ML estimates for known or invented materials (not simulated directly):

Crystal, Space group, System, Functional, ΔE for site exchange of a nearby atom pair [eV]
CaCuGe3, "P2/m, No. 10", "Cu–Ca antisite pair, charge: 0", ML-r2SCAN, 2.14
CdSbAs, Pna21, "As and Sb on each other's sites, charge: 0", ML-r2SCAN+rVV10, 0.08
Zr4C2BiCd, "P-6m2, No. 187", "Bi–Zr antisite pair, charge: 0", ML-r2SCAN, 4.17
SnVO2, "C2/m, No. 12", "Sn–V antisite pair, charge: 0", ML-r2SCAN+U, 1.22
LaPtC2, Amm2, "La and Pt on each other's sites, charge: 0", ML-r2SCAN, 6.14
CaIn2SnP4, "I-42m, No. 121", "In–Sn antisite pair, charge: 0", ML-r2SCAN, 0.20
Al3V6Pd2, "Fm-3m, No. 225", "Pd–Al antisite pair, charge: 0", ML-r2SCAN, 0.60
Ba7MgGa32O56, C2, "Mg and Ga on each other's sites, charge: 0", ML-r2SCAN, 0.38
magnesium silicon arsenide, "P3m1, No. 156", "Si–As antisite pair, charge: 0", ML-r2SCAN+rVV10, 0.97
CaAlSi2, "P-3m1, No. 164", "Al–Si antisite pair, charge: 0", ML-r2SCAN, 1.20
La6Mg23P, Fm-3m, "La and Mg on each other's sites, charge: 0", ML-r2SCAN, 1.80
Zn3Co5Mo2H2, "Ima2, No. 46", "Co–Mo antisite pair, charge: 0", ML-r2SCAN, 0.85
CaNiO2, "P4/mmm, No. 123", "Ca–Ni antisite pair, charge: 0", ML-r2SCAN, 1.25
YAlGeTe, "P-3m1, No. 164", "Y–Te antisite pair, charge: 0", ML-r2SCAN+rVV10, 4.99
CuAl, "C2/m, No. 12", "Al–Cu antisite pair, charge: 0", ML-r2SCAN, 0.93
Er2GaSe, "Cmcm, No. 63", "Er–Ga antisite pair, charge: 0", ML-r2SCAN+rVV10, 4.56